# Learned estimates of DFT results for possibly hypothetical materials (not first-principles results)

HfSc4Y [Amm2] was studied in ML-r2SCAN, where its density equals 4.9 g/cm³.
Within ML-r2SCAN+rVV10, CdMgS2 [R-3m] is found to have a density of 4.4 g/cm³.
Ag2Mg6La [P4/mmm] was studied in ML-r2SCAN, where its density equals 4.0 g/cm³.
Within ML-r2SCAN+rVV10, GaRb10Te5Se6 [P-6m2] is found to have a density of 4.0 g/cm³.